## ZnRh2Al [Fm-3m, #225]
ML-r²SCAN results
reflectance at the dip: 45.2 %

## Sc6AgLi5 [C2/c, #15]
ML-r²SCAN results
reflectance at the dip: 43.0 %

## Zr7Zn16Cu8Ru3 [P3m1, #156]
ML-r²SCAN results
reflectance at the dip: 51.4 %

## SmPt4Sn6 [I-42m, #121]
ML-r²SCAN results
reflectance at the dip: 48.5 %

## HfNiGa4 [Cmcm, #63]
ML-r²SCAN results
reflectance at the dip: 57.1 %

## FeNiCoIn [I-4m2]
ML-r²SCAN results
reflectance at the dip: 46.9 %

## Th2IrAu3 [P-62m, #189]
ML-r²SCAN results
reflectance at the dip: 41.4 %

## CaCrSi2 [Pnma, #62]
ML-r²SCAN results
reflectance at the dip: 41.7 %